Machine-learning estimates, not calculations

1. film of ScTe (10-10) on IrGe (101): ML-r2SCAN+rVV10 work of separation per unit area 1.41 J/m²
2. film of cubic TaN (100) on V2B3 (111): ML-r2SCAN+rVV10 work of separation per unit area 2.87 J/m²
3. film of CoAl (110) on LaCuOSe (102): ML-r2SCAN+rVV10 (remark: this method failed a lab check: work of separation) work of separation per unit area 1.28 J/m²
4. TaN-ended ε-TaN-structured TaN (11−21) with an Al3Sc (111) overlayer: ML-r2SCAN+rVV10 (remark: this method has passed no lab check, and failed one on pairs that react) interface separation energy 2.4 J/m²
5. Pnma GeSe(001) on I4/mmm Ba4As2O(001): ML-r2SCAN+rVV10 work of separation per unit area 1.1 J/m²
6. P6222 TaGe2(0001) on P-3m1 HfS2(0001): ML-r2SCAN+rVV10 (remark: this method failed a lab check: work of separation) work of separation per unit area 0.76 J/m²
7. I4/mmm Pt2Si(100) on P6/mmm TaB2(0001): ML-r2SCAN+rVV10 work of separation per unit area 4.38 J/m²
8. P6/mmm YSi2(11-20) on P63/mmc GaS(0001): ML-r2SCAN+rVV10 (remark: this method failed a lab check: work of separation) work of separation per unit area 0.34 J/m²
9. film of LaGa2 (0001) on FeSi2 (110): ML-r2SCAN+rVV10 (remark: this method failed a lab check: work of separation) work of separation per unit area 2.74 J/m²
10. I4/mmm HfH2(101) on P63/mmc MgMoN2(10-12): ML-r2SCAN+rVV10 (remark: this method failed a lab check: work of separation) work of separation per unit area 3.04 J/m²
11. Pm-3m SrTl(100) on F-43m InP(100): ML-r2SCAN+rVV10 (remark: this method failed a lab check: work of separation) work of separation per unit area 2.22 J/m²
12. film of WN (10-10) on MoSi2 (001): ML-r2SCAN+rVV10 work of separation per unit area 1.81 J/m²
13. film of cubic TaN (100) on CuSe2 (010): ML-r2SCAN+rVV10 work of separation per unit area 1.55 J/m²
14. film of Sr2NBr (10-14) on CsAu (110): ML-r2SCAN+rVV10 work of separation per unit area 0.47 J/m²
15. film of Mo (111) on V3S (110): ML-r2SCAN+rVV10 work of separation per unit area 4.02 J/m²
16. P63/mmc Co(10-10) on Cmcm YSi(010): ML-r2SCAN+rVV10 work of separation per unit area 3.34 J/m²
17. film of Sc2C (0001) on V8N (100): ML-r2SCAN+rVV10 work of separation per unit area 3.22 J/m²
18. Pm-3m ZrRu(111) on Pnma TiB(101): ML-r2SCAN+rVV10 work of separation per unit area 4.93 J/m²
19. film of AgAuF4 (112) on BeTe (111)B: ML-r2SCAN+rVV10 work of separation per unit area 1.52 J/m²
20. film of Pd7Se2 (001) on Ti6Ge5 (010): ML-r2SCAN+rVV10 work of separation per unit area 3.63 J/m²
21. R-3c TeO3(0001) on P63/mmc WS2(0001): ML-r2SCAN+rVV10 work of separation per unit area 0.85 J/m²
22. film of KErS2 (10-11) on BaO (100): ML-r2SCAN+rVV10 work of separation per unit area 0.4 J/m²
23. P63mc PbI2(0001) [4H polytype] on Fdd2 Sr3As4(010): ML-r2SCAN+rVV10 work of separation per unit area 0.29 J/m²
24. film of BiInO3 (010) on RbAu (110): ML-r2SCAN+rVV10 work of separation per unit area 0.83 J/m²